Neural-network predictions for known or invented materials (not simulated directly)

According to ML-r²SCAN with HSE06 band edges, scandium-site tin in ScTaO4 (Pnc2, no. 30) (in the growth environment that most promotes this defect) (remark: further charges may be stable) has a formation energy with Fermi level in mid gap of -0.7 eV.

According to ML-r²SCAN+rVV10 with HSE06 band edges, selenium-site antimony in Ge4(P2Se6)3 (P21/c, no. 14) (in the growth environment that most promotes this defect) (remark: further charges may be stable) has a formation energy with Fermi level in mid gap of 1.4 eV.

According to ML-r²SCAN+rVV10 with HSE06 band edges, magnesium-site lithium in Mg2PbSe4 (I-4, no. 82) (in the growth environment that most promotes this defect) (remark: further charges may be stable) has a formation energy with Fermi level in mid gap of 0.6 eV.

According to ML-r²SCAN with HSE06 band edges, Co on Ba's site in Ba2BiSbO6 (R-3) (in the growth that favours it most) (remark: further charges may be stable) has a formation energy with Fermi level in mid gap of 1.9 eV.

At the ML-r²SCAN with HSE06 band edges level, tellurium on the aluminum site in ordered In0.5Al1.5Te3 (P31, no. 144) (in the growth environment that most promotes this defect) (remark: further charges may be stable) shows a formation energy with Fermi level in mid gap of 1.2 eV.

At the ML-r²SCAN+rVV10 with HSE06 band edges level, hafnium-site gallium in HfS2 (P-3m1, no. 164) (in the growth environment that most promotes this defect) (remark: further charges may be stable) shows a formation energy with Fermi level in mid gap of 1.1 eV.

At the ML-r²SCAN+rVV10 with HSE06 band edges level, tellurium on the magnesium site in ordered MgTe0.5Se0.5 (I-42d, no. 122) (in the growth environment that most promotes this defect) (remark: further charges may be stable) shows a formation energy with Fermi level in mid gap of 2.0 eV.

At the ML model of the study of a defect (r²SCAN, against HSE06's band edges, with one trapped carrier's self-interaction removed) level, platinum-site tin in SrPtS3 (Pm-3m, no. 221) (remark: further charges may be stable) shows a defect's formation energy in mid-gap, under the growth that favours it of 0.4 eV.

According to ML-r²SCAN+rVV10 with HSE06 band edges, indium-site boron in AgInSeS (Cc, no. 9) (in the growth environment that most promotes this defect) (remark: further charges may be stable) has a formation energy with Fermi level in mid gap of 1.1 eV.

At the ML model of the study of a defect (r²SCAN, against HSE06's band edges) level, interstitial H in Mg3BN3 (P63/mmc) (remark: further charges may be stable) shows a defect's formation energy in mid-gap, under the growth that favours it of 0.3 eV.

According to ML-r²SCAN with HSE06 band edges, a native oxygen interstitial in CsNb3O8 (Cmcm, no. 63) (in the growth environment that most promotes this defect) (remark: further charges may be stable) has a formation energy with Fermi level in mid gap of 1.6 eV.

At the ML model of the study of a defect (r²SCAN+rVV10, against HSE06's band edges) level, the magnesium interstitial in Sn2Te5 (C2/m, no. 12) (remark: further charges may be stable) shows a defect's formation energy in mid-gap, under the growth that favours it of 1.3 eV.